# Output of a DFT surrogate for possibly hypothetical materials (not first-principles results)

Within ML-DFT (r2SCAN), amorphous Te74Al22Ti4 oxide (remark: a learned potential made the glass) is found to have a static dielectric constant of 16.8.

amorphous Al45Ti30La25 oxide was studied in ML-DFT (r2SCAN) (remark: a learned potential made the glass), where its static dielectric constant equals 17.3.

non-crystalline Hf0.75Sr0.14La0.11O1.805 was studied in ML-DFT (r2SCAN) (remark: a learned potential made the glass), where its static dielectric constant equals 18.4.

Within ML-DFT (r2SCAN), non-crystalline Ti0.72C0.15N0.13 (2.745 g/cm3) (remark: a learned potential made the glass) is found to have a static dielectric constant of 16.8.

Within ML-DFT (r2SCAN), amorphous Mg42Sn30Si28 oxide (remark: a learned potential made the glass) is found to have a static dielectric constant of 9.9.

Within ML-DFT (r2SCAN), non-crystalline Sn0.32Na0.32Ge0.19W0.17O1.69 (remark: a learned potential made the glass) is found to have a static dielectric constant of 10.5.

non-crystalline Zn0.66Sn0.21Al0.13O1.275 was studied in ML-DFT (r2SCAN) (remark: a learned potential made the glass), where its static dielectric constant equals 13.0.

non-crystalline Hf0.43Zr0.3Nb0.27O2.135 was studied in ML-DFT (r2SCAN) (remark: a learned potential made the glass), where its static dielectric constant equals 21.5.

non-crystalline Zn0.44Ga0.44Hf0.12O1.34 was studied in ML-DFT (r2SCAN) (remark: a learned potential made the glass), where its static dielectric constant equals 13.2.

Within ML-DFT (r2SCAN), amorphous Al38H27B23Sr12 oxide (remark: a learned potential made the glass) is found to have a static dielectric constant of 6.99.

Within ML-DFT (r2SCAN), amorphous Al58Hf15Ta14Bi13 oxide (remark: a learned potential made the glass) is found to have a static dielectric constant of 13.9.

Within ML-DFT (r2SCAN), non-crystalline B0.51Si0.45Zn0.04O1.705 (remark: a learned potential made the glass) is found to have a static dielectric constant of 3.78.

Within ML-DFT (r2SCAN), non-crystalline silicon aluminum yttrium oxynitride (Al/(Si+Al+Y) = 0.43, Y/(Si+Al+Y) = 0.11, N/(N+O) = 0.47) (remark: a learned potential made the glass) is found to have a static dielectric constant of 9.6.

Within ML-DFT (r2SCAN), amorphous Sn80Mg11Zn9 oxide (remark: a learned potential made the glass) is found to have a static dielectric constant of 14.3.

amorphous Y78Al22 oxynitride with 48% N was studied in ML-DFT (r2SCAN) (remark: a learned potential made the glass), where its static dielectric constant equals 19.3.

amorphous Nb14Se86 was studied in ML-DFT (r2SCAN) (remark: a learned potential made the glass), where its static dielectric constant equals 11.0.